Crystal	Functional	Result
Hg0.3125Zn0.6875S0.3125Se0.6875/AlAs0.875P0.125 on GaAs(001)	ML-HSE06+SOC	estimated Eg(AlAs₀.₈₇₅P₀.₁₂₅) 2.00 eV
In₀.₁₈₇₅Ga₀.₈₁₂₅As₀.₉₃₇₅Sb₀.₀₆₂₅/SiGe (Ge fraction 0.28125) heterojunction, strained to Si (001)	ML-HSE06+SOC	estimated Eg(Si₀.₇₁₈₇₅Ge₀.₂₈₁₂₅) 0.94 eV
MgTe/CdSe0.375Te0.625 on CdS0.375Te0.625(001)	ML-HSE06+SOC	estimated Eg(CdSe₀.₃₇₅Te₀.₆₂₅) 1.11 eV
In0.25Ga0.75As/GaAs0.8125Sb0.1875 on GaAs(001)	ML-HSE06+SOC	estimated Eg(GaAs₀.₈₁₂₅Sb₀.₁₈₇₅) 1.00 eV
ZnCdS (Zn fraction 0.0625)/Hg₀.₂₅Cd₀.₇₅S₀.₉₃₇₅Se₀.₀₆₂₅ heterojunction, strained to In₀.₃₇₅Al₀.₆₂₅As (001)	ML-HSE06+SOC	estimated Eg(Hg₀.₂₅Cd₀.₇₅S₀.₉₃₇₅Se₀.₀₆₂₅) 1.53 eV
AlGaSb (Al fraction 0.875)/AlAs₀.₆₂₅P₀.₂₅Sb₀.₁₂₅ heterojunction, strained to GaSb (001)	ML-HSE06+SOC	estimated Eg(AlAs₀.₆₂₅P₀.₂₅Sb₀.₁₂₅) 0.82 eV
In₀.₅Al₀.₁₂₅Ga₀.₃₇₅As₀.₆₈₇₅P₀.₃₁₂₅/In₀.₁₈₇₅Al₀.₆₈₇₅Ga₀.₁₂₅As heterojunction, strained to InP (110)	ML-HSE06+SOC	estimated Eg(In₀.₁₈₇₅Al₀.₆₈₇₅Ga₀.₁₂₅As) 1.60 eV
In₀.₂₅Ga₀.₇₅As₀.₈₁₂₅P₀.₁₈₇₅/AlGaAs (Al fraction 0.4375) heterojunction, strained to In₀.₃₁₂₅Ga₀.₆₈₇₅As (110)	ML-HSE06+SOC	estimated Eg(Al₀.₄₃₇₅Ga₀.₅₆₂₅As) 1.48 eV
AlAs0.3125Sb0.6875/Al0.1875Ga0.8125Sb on InP(001)	ML-HSE06+SOC	estimated Eg(Al₀.₁₈₇₅Ga₀.₈₁₂₅Sb) 0.80 eV
InAsP (P fraction 0.375)/In₀.₀₆₂₅Al₀.₉₃₇₅As₀.₈₇₅Sb₀.₁₂₅ heterojunction, strained to InP (001)	ML-HSE06+SOC	estimated Eg(In₀.₀₆₂₅Al₀.₉₃₇₅As₀.₈₇₅Sb₀.₁₂₅) 1.58 eV
Zn₀.₇₅Mg₀.₂₅S₀.₀₆₂₅Te₀.₉₃₇₅/ZnMgTe (Zn fraction 0.875) heterojunction, strained to InAs₀.₆₈₇₅P₀.₃₁₂₅ (001)	ML-HSE06+SOC	estimated Eg(Zn₀.₈₇₅Mg₀.₁₂₅Te) 2.04 eV
AlGaP (Al fraction 0.125)/InGaAs (In fraction 0.5625) heterojunction, strained to Si₀.₃₄₃₇₅Ge₀.₆₅₆₂₅ (001)	ML-HSE06+SOC	estimated Eg(In₀.₅₆₂₅Ga₀.₄₃₇₅As) 0.68 eV